Predictions of a model fitted to DFT for materials that may not exist (not first-principles results).

| compound | space group | method | bulk modulus [GPa] |
|---|---|---|---|
| Mg11(CN2)2N6 | P42/mnm | ML-r²SCAN | 104 |